MgP2 (space group P4_12_12, tetragonal) was studied in ML-HSE06, where its electronic permittivity equals 6.47.
Within ML-HSE06, Li5O30Sc2V5W5Y3 (space group C2, monoclinic) is found to have an electronic permittivity of 4.89.
Within ML-HSE06, BaNi4O8 (space group P2_13, cubic) is found to have an electronic permittivity of 6.28.
Within ML-HSE06, Ga6S10Si2SnTe5 (space group Imm2, orthorhombic) is found to have an electronic permittivity of 6.48.
AlCaLiMg2N4Sr (space group P2_1/m, monoclinic) was studied in ML-r2SCAN, where its electronic permittivity by r2SCAN equals 5.09.
fresnoite-type O8Rb2V3 was studied in ML-r²SCAN+U and HSE06, where its electronic permittivity equals 3.13.
olivine-type sodium tetrachlorozincate was studied in ML-r2SCAN, where its electronic permittivity by r2SCAN equals 2.45.
ordered Mg0.125Zn0.875S (space group F-43m, cubic) was studied in ML-r2SCAN, where its electronic permittivity by r2SCAN equals 5.24.
Within ML-r2SCAN, Ac6Ca2O12Pb (space group Ibca, orthorhombic) is found to have an electronic permittivity by r2SCAN of 4.16.
ureyite (CrNaO6Si2) was studied in ML-r²SCAN+U and HSE06, where its electronic permittivity equals 3.05.
Ba9Ag2Zn4O14 (space group C2/m) was studied in ML-r2SCAN, where its electronic permittivity by r2SCAN equals 4.23.
Br9Nb2S4Tl5 (space group Immm, orthorhombic) was studied in ML-HSE06, where its electronic permittivity equals 4.89.